Estimated by a model fitted to DFT

With surrogate r²SCAN+rVV10, we obtain for hexagonal NiAs(101̄0) on a vacancy-ordered double perovskite Cs₂ZrCl₆(100) substrate (remark: this method failed a lab check: work of separation) a work of separation (WoS) of 0.17 J m⁻².
With surrogate r²SCAN+rVV10, we obtain for cubic ZrMo₂(100) on an orthorhombic NiGe(001) substrate a work of separation (WoS) of 4.45 J m⁻².
With surrogate r²SCAN+rVV10, we obtain for P4/mmm K2PdCl4(001) on R-3c AlF3(01-12) a work of separation (WoS) of 0.17 J m⁻².
With surrogate r²SCAN+rVV10, we obtain for orthorhombic InOF(100) on a chalcopyrite MgGeP₂(110) substrate a work of separation (WoS) of 2.18 J m⁻².
With surrogate r²SCAN+rVV10, we obtain for P-3m1 BaMg2Sb2(0001) on F-43m GaAs(100) a work of separation (WoS) of 0.89 J m⁻².
With surrogate r²SCAN+rVV10, we obtain for trigonal MgBe₂N₂(0001) on a rhombohedral RbDyO₂(0001) substrate a work of separation (WoS) of 0.2 J m⁻².
Calculations on monoclinic CoGe(110) on a chalcopyrite AgAlTe₂(103) substrate with surrogate r²SCAN+rVV10 (remark: this method failed a lab check: work of separation) yield a work of separation (WoS) of 1.71 J m⁻².
With surrogate r²SCAN+rVV10, we obtain for CaCu5-type YCo₅(112̄1) on a L12 HfIr₃(111) substrate a work of separation (WoS) of 4.32 J m⁻².
With surrogate r²SCAN+rVV10, we obtain for tetragonal ZrSiS(001) on a L12 Ni₃Si(110) substrate a work of separation (WoS) of 2.33 J m⁻².
With surrogate r²SCAN+rVV10, we obtain for cubic LiCl(100) on a hexagonal BaAgSb(101̄0) substrate a work of separation (WoS) of 0.36 J m⁻².
With surrogate r²SCAN+rVV10, we obtain for orthorhombic PtSi(101) on a rutile RuO₂(100) substrate a work of separation (WoS) of 2.03 J m⁻².
With surrogate r²SCAN+rVV10, we obtain for trigonal BeF₂(101̄1) on a cubic GaN(110) substrate a work of separation (WoS) of 1 J m⁻².
With surrogate r²SCAN+rVV10, we obtain for P4/mmm FePd(001) on Fm-3m Pt(100) a work of separation (WoS) of 5.7 J m⁻².
Calculations on cubic AlAs(110) on a rhombohedral KYS₂(0001) substrate with surrogate r²SCAN+rVV10 yield a work of separation (WoS) of 0.22 J m⁻².
Calculations on C2/c Cu6Sn5(110) on P63/mmc Zr(10-11) with surrogate r²SCAN+rVV10 yield a work of separation (WoS) of 3.13 J m⁻².
With surrogate r²SCAN+rVV10, we obtain for P63/mmc Ru(10-11) on Pm-3m LiTl(110) a work of separation (WoS) of 2.84 J m⁻².
With surrogate r²SCAN+rVV10, we obtain for hexagonal Pd₂Si(112̄1) on a FeB-type ZrGe(010) substrate a work of separation (WoS) of 2.57 J m⁻².
Calculations on L21 Co₂FeAl(111) on a hexagonal AuSn(101̄0) substrate with surrogate r²SCAN+rVV10 yield a work of separation (WoS) of 2.81 J m⁻².
Calculations on fcc Pt(111) on a hexagonal Mg(101̄1) substrate with surrogate r²SCAN+rVV10 yield a work of separation (WoS) of 3.9 J m⁻².
With surrogate r²SCAN+rVV10, we obtain for hexagonal CrSb(101̄0) on a tetragonal BaZrN₂(001) substrate (remark: this method failed a lab check: work of separation) a work of separation (WoS) of 0.84 J m⁻².
Calculations on tetragonal TiAlN₂(110) [rock salt (100)] on a tetragonal PdS(001) substrate with surrogate r²SCAN+rVV10 (remark: this method failed a lab check: work of separation) yield a work of separation (WoS) of 1.99 J m⁻².
With surrogate r²SCAN+rVV10, we obtain for cubic Laves phase YNi₂(100) on a hexagonal Ta₂GaC(0001) substrate a work of separation (WoS) of 4.17 J m⁻².
Calculations on hexagonal ZrNi₃(101̄0) on a tetragonal Sr₄As₂O(110) substrate with surrogate r²SCAN+rVV10 (remark: this method failed a lab check: work of separation) yield a work of separation (WoS) of 1.67 J m⁻².
Calculations on cubic NaBr(100) on a half-Heusler VFeSb(110) substrate with surrogate r²SCAN+rVV10 yield a work of separation (WoS) of 0.49 J m⁻².
Calculations on fcc Cu(111) on a rhombohedral MgCN₂(112̄0) substrate with surrogate r²SCAN+rVV10 (remark: this method failed a lab check: work of separation) yield a work of separation (WoS) of 0.77 J m⁻².
Calculations on TaN(101̄0) [P6̄m2] on a body-centered tetragonal In(110) substrate with surrogate r²SCAN+rVV10 yield a work of separation (WoS) of 1.17 J m⁻².
Calculations on bcc Li(110) on a cubic GeTe(100) substrate with surrogate r²SCAN+rVV10 (remark: this method failed a lab check: work of separation) yield a work of separation (WoS) of 1.54 J m⁻².
Calculations on orthorhombic YGe₃(001) on a trigonal Ac₂O₃(0001) substrate with surrogate r²SCAN+rVV10 (remark: this method failed a lab check: work of separation) yield a work of separation (WoS) of 1.47 J m⁻².
With surrogate r²SCAN+rVV10, we obtain for rhombohedral SrSn₂As₂(0001) on an orthorhombic V₆Si₅(110) substrate a work of separation (WoS) of 1.28 J m⁻².
Calculations on tetragonal Co₂B(211) on a tetragonal FePd(101) substrate with surrogate r²SCAN+rVV10 yield a work of separation (WoS) of 3.73 J m⁻².
Calculations on Fd-3m Si(100) on I-42m Cu2HgSiTe4(001) with surrogate r²SCAN+rVV10 yield a work of separation (WoS) of 1.16 J m⁻².
With surrogate r²SCAN+rVV10, we obtain for orthorhombic ScSi(111) on an α-W(100) substrate a work of separation (WoS) of 4.13 J m⁻².